| crystal | symmetry | theory | negative of the ratio of the real to the imaginary part of the permittivity at 633 nm |
|---|---|---|---|
| monoclinic Ba$_{2}$In$_{3}$Pd$_{2}$ | C2/m | ML-r²SCAN | 0.22 |